ML estimates (not simulated directly).

[ML-r2SCAN meta-GGA] Zr2K4Ge3O12 (Cmc21): mdh* = 6 m0
[ML-r2SCAN meta-GGA] NaTaS2 (P63/mmc): Poisson's ratio = 0.22
[ML-r2SCAN meta-GGA] Sr4PbO5 (I4): predicted direct band gap = 3.3 eV
[ML-r2SCAN+U] OsCuO4 (I41md): absolute spin polarisation at the Fermi level = 1 %